Task: estimate the ML-r2SCAN+U result for cesium iron tungsten oxide (Cs$_{4}$FeWO$_{8}$) (space group #2).
Answer: estimated band gap E$_{g}$ 2.22 eV